# Neural-network predictions for real and hypothetical materials (not first-principles results)

The Mo–Ge antisite pair in tetragonal GeMoO₄ in I4₁md (charge: 0) was studied in ML-r2SCAN, where its formation energy of a pair of neighbouring anti-site defects equals -0.10 eV.

Within ML-r2SCAN, the Gd–La antisite pair in hexagonal GdLaO₃ in P6₃cm (charge: 0) is found to have a formation energy of a pair of neighbouring anti-site defects of 0.10 eV.

Within ML-r2SCAN, the Si–Be antisite pair in orthorhombic MoBeSi in Pnma (charge: 0) is found to have a formation energy of a pair of neighbouring anti-site defects of 1.41 eV.

Within ML-r2SCAN, the Pt–Ho antisite pair in orthorhombic Ho₂Pt in Pnma (charge: 0) is found to have a formation energy of a pair of neighbouring anti-site defects of 3.39 eV.